Machine-learning estimates for possibly hypothetical materials:

TaBa₂P₃ in No. 63 by ML-r²SCAN+rVV10 -> plasma frequency 1.71 eV
Be₂CuIr in No. 225 by ML-r2SCAN -> plasma frequency 7.00 eV
ScRu14Ge in Cmmm by ML-r2SCAN -> plasma frequency 4.37 eV
Al₂PdSe₄ in No. 227 by ML-r2SCAN -> plasma frequency 2.39 eV
Sc₅Zr₉Te₁₂Se in No. 44 by ML-r²SCAN+rVV10 -> plasma frequency 2.19 eV
La7Pt2Te2 in Imm2 by ML-r2SCAN -> plasma frequency 1.72 eV
SnAu₃Mg₂ in No. 123 by ML-r2SCAN -> plasma frequency 7.07 eV
BiInNi in No. 70 by ML-r2SCAN -> plasma frequency 4.44 eV
In₄RhMg in No. 51 by ML-r2SCAN -> plasma frequency 4.33 eV
Ru₃Ag₅Al₆Sm₆ in No. 215 by ML-r²SCAN, from the Fermi surface -> average Drude plasma frequency 1.95 eV
Ir2VO7 in Cc by ML-r2SCAN -> plasma frequency 1.30 eV
ZrHfP₂ in No. 186 by ML-r2SCAN -> plasma frequency 3.17 eV
Ti4Mn2N in Fd-3m by ML-r2SCAN -> plasma frequency 1.71 eV
Te₂Cu₅Zn₅ in No. 47 by ML-r2SCAN -> plasma frequency 5.11 eV
Ni₂YSi₂ in No. 139 by ML-r2SCAN -> plasma frequency 5.10 eV
PdPtGeSi₂ in No. 107 by ML-r2SCAN -> plasma frequency 5.46 eV
NdO in No. 70 by ML-r²SCAN+rVV10 -> plasma frequency 1.90 eV
Fe₃S₈ in No. 148 by ML-r2SCAN -> plasma frequency 1.28 eV
In₆Cu₆Y in No. 71 by ML-r2SCAN -> plasma frequency 5.18 eV
Zr₅P₄Pb₁₅O₈ in No. 15 by ML-r2SCAN -> plasma frequency 2.62 eV
Rh₂SrSi in No. 194 by ML-r2SCAN -> plasma frequency 3.81 eV
Fe2NbTe in Fm-3m by ML-r2SCAN -> plasma frequency 3.88 eV
Au₂Pd₆Ba in No. 136 by ML-r2SCAN -> plasma frequency 3.24 eV
AlZnLa₂ in No. 225 by ML-r2SCAN -> plasma frequency 3.34 eV
Zn₃Pd₂Zr in No. 78 by ML-r2SCAN -> plasma frequency 4.07 eV
ThCaSi₂ in No. 15 by ML-r2SCAN -> plasma frequency 2.15 eV
HfTa₈Si₄Ni₄ in No. 187 by ML-r2SCAN -> plasma frequency 2.38 eV
AuPtBa₃ in No. 65 by ML-r2SCAN -> plasma frequency 2.37 eV
SnPt₂Ca₂ in No. 15 by ML-r2SCAN -> plasma frequency 3.22 eV
RhIn₂Cr₄Mg₂Y₂ in No. 10 by ML-r2SCAN -> plasma frequency 2.07 eV
Ag₉Cs₆SeO₄F₁₆ in No. 38 by ML-r2SCAN -> plasma frequency 1.05 eV
PtSiMn in No. 166 by ML-r²SCAN+rVV10 -> plasma frequency 4.40 eV